Surrogate-model predictions for possibly hypothetical materials.

Crystal, Space group, System, Functional, Remark, Result
Lu/GaP(001) Schottky contact, -, -, ML-r²SCAN, -, interfacial energy -3.09 J/m^2
"amorphous Si-Ga-Al-O-N (cation ratio Si:Ga:Al = 79:13:8, N/(N+O) = 0.13)", -, -, ML-r2SCAN with HSE06's shift, a learned potential made the glass; this method failed a lab check, predicted optical band gap (Tauc) 5.45 eV
tetragonal Na7O2Br3, I4/mmm, -, ML-r²SCAN, -, heat of formation -1.59 eV per atom
"SiO2/HfO2 (amorphous, oxide dipole layer with U/Ti = 75/25)", -, -, ML-r²SCAN, a learned potential made the glass; this method failed a lab check; the HfO2 is largely crystalline, shift in threshold voltage -0.231 V
trigonal Zr3Cu3Si3As2P(0001) surface, P-3m1, -, ML-RPBE, -, E_ads(H) from RPBE 0.19 eV
amorphous Zr62Ti22Fe12N4, -, -, ML-r²SCAN, a learned potential made the glass; the modulus is about 15% above a fully relaxed glass's, Young modulus 74 GPa
monoclinic Ca2Sc2CuGeP3, P2/m, -, ML-r2SCAN+rVV10, -, heat of formation -1.22 eV per atom
amorphous AlLaZrOx (Al:La:Zr = 45:34:21), -, -, ML-r2SCAN with HSE06's shift, a learned potential made the glass; this method failed a lab check, predicted optical band gap (Tauc) 5.56 eV
β-Al1.25Ga0.75O3/β-Al0.75In0.25GaO3 interface on β-Ga2O3(001), -, -, an ML model of a dielectric-dependent hybrid + spin-orbit coupling, this method failed a lab check, conduction band step from β-Al1.25Ga0.75O3 to β-Al0.75In0.25GaO3 -0.66 eV
half-Heusler TaRhSn, -, "Al substitutional on Sn, in the growth environment that most promotes this defect", ML-r2SCAN with HSE06 band edges, further charges may be stable, formation energy with the Fermi level at midgap 0.58 eV
AlInN2(100) (Pmc21) [wurtzite (11-20)] with a VP(10-10) (P63/mmc) overlayer, -, -, ML-r2SCAN+rVV10 with HSE06 band edges, this method failed a lab check, n-type Schottky barrier 0.31 eV
monoclinic Ca7Nb8O24, Pm, "neutral O vacancy, under oxygen-rich conditions", ML-r²SCAN, -, ΔEf 6.13 eV
"amorphous Ni–W–B (56 at.% Ni, 34 at.% W and 10 at.% B)", -, -, ML-r²SCAN, a learned potential made the glass; the modulus is about 15% above a fully relaxed glass's, Young modulus 178 GPa
CoPtRh2C4, P-3m1, -, ML-r²SCAN, -, bulk resistivity at room temperature 16.5 micro-ohm cm
"amorphous As–Sb–Se–S (37 at.% As, 10 at.% Sb, 47 at.% Se and 6 at.% S)", -, -, ML-HSE06, a learned potential made the glass, predicted band gap (tail states excluded) 2.08 eV
amorphous HfSiO4–Ta3Y interface, -, -, ML-r²SCAN, a learned potential made the glass, unrelaxed Wad 2.44 J/m^2
Cs6MgTl6Sn6, R-3, -, ML-PBEsol, -, incompressibility 14.0 GPa
"amorphous Si-Mg-Sc-Y-O-N (cation ratio Si:Mg:Sc:Y = 43:43:9:5, N/(N+O) = 0.06)", -, -, ML-HSE06, a learned potential made the glass, predicted E_gap (incl. tail states) 4.90 eV
MgAl2S4, Pnma, "Tl on Mg's site, in the growth that favours it most", ML-r2SCAN with HSE06 band edges, further charges may be stable, formation energy with the Fermi level at midgap 0.73 eV
cubic Ti2Zn3Si, Fd-3m, -, "ML-r2SCAN, from the Fermi surface", -, average plasma frequency ωp 2.37 eV
KTaO3/BaSnO3 interface on BaSnO3(001), -, -, an ML model of a dielectric-dependent hybrid + spin-orbit coupling, this method failed a lab check, conduction band step from KTaO3 to BaSnO3 -0.83 eV
trigonal Cd5SeS4(11-20) surface, P3m1, -, ML-r2SCAN+rVV10, -, ionization potential (IP) 6.09 eV
monoclinic LiMo3O8(110) surface, C2/m, -, ML-r²SCAN, -, ionization potential (IP) 6.45 eV
1L WS2–amorphous Al0.7B0.3O0.91N0.39 interface, -, -, ML-r2SCAN with hybrid band edges, a learned potential made the glass; this method failed a lab check, conduction band offset (Al0.7B0.3O0.91N0.39 minus WS2) 1.97 eV
film of Hf(0001) on AlF3(11−20), -, -, ML-r2SCAN+rVV10, this method failed a lab check, ideal work of separation (W_sep) 1.18 J/m^2
trigonal BaMnO3 (barium manganite), P-31m, Mg substitutional on Mn, ML-r2SCAN with HSE06 band edges, further charges may be stable, E(-/0) - E_VBM 0.99 eV
amorphous Si61Hf29Al10 oxide, -, -, ML-r2SCAN+rVV10, a learned potential made the glass, formation energy per atom -3.17 eV per atom
film of RuAl(110) on LiCl(110), -, -, ML-r2SCAN+rVV10, this method failed a lab check, ideal work of separation (W_sep) 0.62 J/m^2
SrHg2O2Cl2, P21/c, Sn on Hg's site, ML-r2SCAN with HSE06 band edges, further charges may be stable, E(-/0) - E_VBM 2.93 eV
hexagonal K3AlZn4Ga2Hg2Te12(0001) surface, P63mc, -, ML-r²SCAN, -, ionization potential (IP) 4.39 eV
tetragonal Sr2ZnTi2O7, P-421m, -, ML-r²SCAN, -, effective mass (holes) 3.7 m_0
BeGeAs2, I-42d, "Al on Be's site, in the growth that favours it most", ML-r2SCAN with HSE06 band edges, further charges may be stable, formation energy with the Fermi level at midgap 0.54 eV